Properties predicted by machine learning for known or invented materials:

At the ML-r2SCAN level, YCo3B2 (P6/mmm) shows a resistivity times mean free path along worst axis of 34 ×10⁻¹⁶ Ω m². According to ML-r2SCAN, Al₈CuY₂ (P4/mmm, #123) has a resistivity times mean free path along worst axis of 30 ×10⁻¹⁶ Ω m². According to ML-r2SCAN, Ti2VCo5Ag4Mo2 (P4/mmm) has a resistivity times mean free path along worst axis of 56 ×10⁻¹⁶ Ω m². At the ML-r2SCAN level, Fe₂VCaGe₂C (Cm, #8) shows a resistivity times mean free path along worst axis of 57 ×10⁻¹⁶ Ω m². At the ML-r2SCAN level, ZnSr₃Ge₃ (C2/m, #12) shows a resistivity times mean free path along worst axis of 231 ×10⁻¹⁶ Ω m². According to ML-r2SCAN, In₉Pd₂Sc₃ (Immm, #71) has a resistivity times mean free path along worst axis of 37 ×10⁻¹⁶ Ω m². At the ML-r2SCAN level, Ir₆InMg (P4/mmm, #123) shows a resistivity times mean free path along worst axis of 9 ×10⁻¹⁶ Ω m². According to ML-r2SCAN, Ba6Rh2Ag (C2/m) has a resistivity times mean free path along worst axis of 55 ×10⁻¹⁶ Ω m².